Estimates for ideal, clean interfaces

{"compound": "MnPd(001) [P4/mmm] with a Ti3InN(100) [Pm-3m] overlayer", "method": "ML-r2SCAN+rVV10", "work of separation [J/m²]": 4.4}
{"compound": "MgCu2(100) [Fd-3m] with a NiSi(001) [Pnma] overlayer", "method": "ML-r2SCAN+rVV10", "work of separation [J/m²]": 3.4}